ML estimates for materials that may not exist.

crystal, functional, n-type Schottky barrier [eV]
NaTaO₃(120)–CuPd(110) interface, ML-r2SCAN+rVV10 with HSE06 band edges, 0.52